Machine-learning estimates, not calculations

ML-r²SCAN+rVV10 run on ScAlO3(001) [Pnma] on top of MgPdF6(01-12) [R-3] finished: work of separation = 1.45 J m⁻²
ML-r²SCAN+rVV10 run on MgAg(110) [Pm-3m] on top of Be(10-11) [P6_3/mmc] finished: work of separation = 2.09 J m⁻²
ML-r²SCAN+rVV10 run on Fdd2 Au2O3(110) on P4mm BaTiO3(100) finished: work of separation = 2.06 J m⁻²
ML-r²SCAN+rVV10 run on P6/mmm LaZn5(10-10) on I4/mcm KInTe2(110) (remark: this method failed a lab check: work of separation) finished: work of separation = 1.54 J m⁻²
ML-r²SCAN+rVV10 run on CdSe(110) [F-43m] on top of ZnSnSb2(100) [I-42d] finished: work of separation = 0.48 J m⁻²
ML-r²SCAN+rVV10 run on HoTl(110) [Pm-3m] on top of HfC(100) [Fm-3m] finished: work of separation = 2.03 J m⁻²
ML-r²SCAN+rVV10 run on Cu6Sn5(100) [C2/c] on top of Ti3B4(001) [Immm] finished: work of separation = 2.7 J m⁻²
ML-r²SCAN+rVV10 run on NbB2(10-11) [P6/mmm] on top of LaP(100) [Fm-3m] (remark: this method failed a lab check: work of separation) finished: work of separation = 1.98 J m⁻²
ML-r²SCAN+rVV10 run on CdZnTe2(112) [P-4m2] [zincblende (110)] on top of AgGaTe2(110) [I-42d] finished: work of separation = 0.82 J m⁻²
ML-r²SCAN+rVV10 run on TiAlN2(001) [P4/mmm] [rock salt (100)] on top of Ag2BaGeS4(001) [I-42m] (remark: this method failed a lab check: work of separation) finished: work of separation = 1.05 J m⁻²
ML-r²SCAN+rVV10 run on Ni(111)/Nb2C(01−11) (remark: this method has passed no lab check, and failed one on pairs that react) finished: work of separation = 4.02 J m⁻²
ML-r²SCAN+rVV10 run on P6/mmm CoSn(10-10) on P63/mmc MnTe(0001) (remark: this method failed a lab check: work of separation) finished: work of separation = 1.35 J m⁻²
ML-r²SCAN+rVV10 run on Sr2Nb5O9(001) [P4/mmm] on top of AgLaOS(001) [P4/nmm] (remark: this method failed a lab check: work of separation) finished: work of separation = 1.47 J m⁻²
ML-r²SCAN+rVV10 run on HfH2(112) [I4/mmm] on top of Ba3Nb2O8(01-12) [R-3m] (remark: this method failed a lab check: work of separation) finished: work of separation = 1.43 J m⁻²
ML-r²SCAN+rVV10 run on Fd-3m Si(111) on R-3m GeSb2Te4(0001) finished: work of separation = 1 J m⁻²
ML-r²SCAN+rVV10 run on NbN(100) [Fm-3m] on top of Ir(110) [Fm-3m] finished: work of separation = 3.89 J m⁻²
ML-r²SCAN+rVV10 run on MgCl2(0001) [P-3m1] on top of Ag2O3(010) [Fdd2] finished: work of separation = 0.31 J m⁻²
ML-r²SCAN+rVV10 run on MoS2(0001) [P6_3/mmc] on top of CdTe(111)B [F-43m] finished: work of separation = 0.25 J m⁻²
ML-r²SCAN+rVV10 run on ScGe2(021) [Cmcm] on top of BeTe(110) [F-43m] (remark: this method failed a lab check: work of separation) finished: work of separation = 1.06 J m⁻²
ML-r²SCAN+rVV10 run on TiAl(110) [P4/mmm] on top of MgAl2O4(100) [Fd-3m] (remark: this method failed a lab check: work of separation) finished: work of separation = 2.48 J m⁻²
ML-r²SCAN+rVV10 run on CuAl(001) [C2/m] on top of Ti2C(100) [Fd-3m] finished: work of separation = 3.01 J m⁻²
ML-r²SCAN+rVV10 run on Nd2O2Se(0001) [P-3m1] on top of MgAl2C2(0001) [P-3m1] finished: work of separation = 1.1 J m⁻²
ML-r²SCAN+rVV10 run on CuAl(11-2) [C2/m] on top of Ni3Ge(110) [Pm-3m] finished: work of separation = 4.6 J m⁻²
ML-r²SCAN+rVV10 run on Ca(110) [Fm-3m] on top of TmMg(100) [Pm-3m] finished: work of separation = 1.58 J m⁻²